Calculated results with some random noise added

1. ZnTe in F-43m, interstitial Au in the -1 charge state, zinc-blende: approximate HSE06 rate-limiting migration barrier (in all three dimensions) 0.52 eV
2. garnet Y3Al5O12, C_O-V_O pair, q = 0: approximate HSE06 rate-limiting migration barrier (in all three dimensions) 2.61 eV
3. germanium, S on interstitial sites in the 0 charge state: approximate r2SCAN migration energy (in all three dimensions) 1.21 eV
4. C, B_i, q = +1, diamond-cubic: approximate r2SCAN long-range migration barrier (in all three dimensions) 1.06 eV
5. LiTaO3 in R3c, interstitial He [0], rhombohedral: approximate r2SCAN rate-limiting migration barrier (in all three dimensions) 0.68 eV
6. zinc-blende GaP, -1 state of H atom at an interstitial site: approximate HSE06 migration energy (in all three dimensions) 1.23 eV
7. Si in Fd-3m, Sb on the Si site paired with a Si vacancy carrying total charge -1, diamond-cubic: approximate HSE06 long-range migration barrier (in all three dimensions) 1.15 eV
8. MgO in Fm-3m, Ti migration by the interstitial mechanism, rock-salt, charge +4: approximate r2SCAN (remark: In r2SCAN another form that isn't compact lies up to 0.3 eV below the one that the barrier counts from) kinetic barrier to long-range diffusion (in all three dimensions) 2.33 eV
9. In0.5Ga0.5As, with In and Ga in alternate (001) planes (the real alloy is mostly random), interstitial B atoms [+1]: approximate r2SCAN energy barrier for diffusion (excluding formation) (within the (0 0 1) plane) 0.52 eV
10. TiO2, interstitial Br, q = -1, anatase: approximate HSE06 migration barrier (within the (0 0 1) plane) 0.52 eV
11. TiSi2 in Fddd, Ge_Si-V_Si pair, C54: approximate r2SCAN migration enthalpy (along [3 -1 0]) 0.97 eV
12. BN in F-43m, interstitial P atom [+1], zinc-blende: approximate HSE06 (remark: At the highest saddle the closed shell isn't the lowest electronic state) migration enthalpy (in all three dimensions) 4.07 eV